Approximate values from a learned model for materials that may not exist:

At the ML-r2SCAN+U level, the (01-1) surface of Li2PuMo2O10 in P-1 shows a surface energy per unit area of 0.27 J/m².
According to ML-r2SCAN with hybrid band edges, a-Zn0.8Si0.2O1.2/4H-SiC (remark: a learned potential made the glass; this method failed a lab check) has a CBM of Zn0.8Si0.2O1.2 relative to 4H-SiC of -0.98 eV.
According to ML-r²SCAN, the Lu–B exchange defect in Lu3BO6 in R-3, #148 (charge: 0) has a formation energy of a close antisite pair of 3.03 eV.
At the ML-r²SCAN level, YZr2ScGa2Ag2 (10-10) in P-3m1, #164 shows a WF of 3.52 eV.
According to ML-r²SCAN, Gd3Te4 (10-1) in C2/m, #12 has a WF of 3.75 eV.
At the ML-HSE06 + spin-orbit coupling level, the GaSb0.375As0.625/Al0.875In0.125As interface on InAs(001) (remark: this method failed a lab check) shows a CBM of In0.125Al0.875As relative to GaAs0.625Sb0.375 of 0.49 eV.
At the ML-r2SCAN with HSE06 band edges level, the point defect Hf_Zn in Ba2ZnO3 in C2/c, #15 (remark: further charges may be stable) shows a transition level ε(0/−) measured from the VBM of 4.13 eV.
At the ML-r2SCAN+rVV10 level, 1L WSi2N4 in contact with TaS2 shows an ideal work of separation (unrelaxed) of 0.33 J/m².
At the ML model of the study of a defect (r2SCAN, against HSE06's band edges) level, As on S's site in CuSCN in P63mc (remark: further charges may be stable) shows a ΔHf of the defect at EF = E_VBM + Eg/2 in its most favorable growth limit of 0.95 eV.
According to ML-r2SCAN+D3, a-Sb8Si12Te80 (remark: a learned potential made the glass) has a predicted band gap (tail states excluded) of 0.99 eV.
According to ML-r2SCAN+rVV10, a-Si0.5Sr0.22B0.15Ti0.13O1.705 (remark: a learned potential made the glass) has an elastic modulus of 59 GPa.
At the ML-r²SCAN level, Nb3V2Ge3 in P63/mcm, #193 shows a compression modulus of 174 GPa.